Machine-learning estimates, not calculations

| compound | symmetry | system | method | remark | result |
|---|---|---|---|---|---|
| monoclinic hafnium oxide | - | pair made of a selenium-on-oxygen substitution and a scandium-on-hafnium substitution | ML-estimated HSE06 hybrid DFT | shallow levels aren't counted | (+/-) thermodynamic transition level above the valence band edge 2.19 eV |
| zinc oxide | P63mc | diffusion of zinc-site potassium via zinc vacancies, wurtzite, q = -3 | surrogate HSE06 hybrid DFT | - | migration barrier 1.53 eV |
| rhombohedral LaAlO3 | R-3c | Be on Al's site next to N on O's site | ML-HSE06 hybrid DFT | - | pairing energy for Be(Al) (q = 0) + N(O) (q = +3) ⇌ (Be(Al)–N(O)) (q = +3) (positive = bound) 2.01 eV |
| 2H-tungsten disulfide | P63/mmc | pair made of a nickel interstitial and a silver-on-tungsten substitution | ML-predicted HSE06 hybrid DFT | - | pairing energy for Ag(W) (q = 0) + Ni(i) (q = +1) ⇌ (Ag(W)–Ni(i)) (q = +1) (positive = bound) 0.57 eV |